Machine-learning estimates for known or invented materials (not calculations):

Formula  Symmetry  Functional  Remark  Result
gadolinium zirconate pyrochlore  -  ML-r2SCANh  -  ion-clamped dielectric constant 4.24
monoclinic AgAlTi2O6  C2/m  ML-DFT (r2SCAN)  -  estimated energy band gap 2.25 eV
Sr3P4(100)/TiS3(001)  -  ML-r2SCAN+rVV10  this method failed a lab check  work of separation 0.66 J/m2
44.4Sc2O3·40.7Al2O3·14.8SiO2 glass  -  ML-DFT (r2SCAN)  a learned potential made the glass  per-atom formation energy -3.35 eV/atom
Pd5B2/Si(111) Schottky junction, with interfacial F  -  ML-r2SCAN with HSE06 band edges  this method failed a lab check  Schottky barrier height for electrons 0.58 eV
amorphous SiO2/HfO2 gate stack with 50% Ra–50% Zr oxide dipole layer  -  ML-DFT (r2SCAN)  a learned potential made the glass; this method failed a lab check; the HfO2 is largely crystalline  threshold voltage shift ΔV_th -0.739 V
orthorhombic K2YOsO7  Cmmm  ML-hybrid DFT (HSE06)  -  estimated energy band gap 1.17 eV
rhombohedral Ag2CaTi3O8  R-3m  ML-r2SCAN+U  -  CBM effective mass 1.80 m_0